A fitted model's guesses for materials that may not exist (not calculations)

K₂V₂InSbO₁₀ (space group No. 19) | ML-r2SCAN+U | elastic shear modulus: 31.6 GPa
K₂Sc₂HfTe₆ (space group No. 12), temperature: 300 | ML-r2SCAN+rVV10 | lattice contribution to the thermal conductivity at 300 K (directional average, single isotope per element, r2SCAN + BTE): 1.63 W/mK
LuLaO2(OH)2 (space group Pm) | ML-HSE06 with spin-orbit coupling where it matters, over all directions | electron band mass: 0.59 m_0
Ag₂MgGeO₄ (space group No. 82), Te-on-Ge substitution | ML-HSE06 (remark: further charges may be stable) | (0/+) level relative to the valence band maximum: 1.50 eV